Output of a DFT surrogate:

Compound  Space group  Theory  Remark  Result
Cu3Au (111) on top of SiO2 (100) (rutile structure)  -  ML-r2SCAN+rVV10 with HSE06 band edges  -  electron injection barrier 2.55 eV
film of BaF2 (111) on OsAs2 (001)  -  ML-r2SCAN+rVV10  this method failed a lab check  work of separation 0.55 J m⁻²
Ga7Bi3Pt2O19  P63/mmc  ML-r²SCAN  -  static relative permittivity 17.8
Ba2Al10Sn3Ir4Pd  Cm, monoclinic  ML-GGA-PBEsol  -  formation energy per atom -0.63 eV atom⁻¹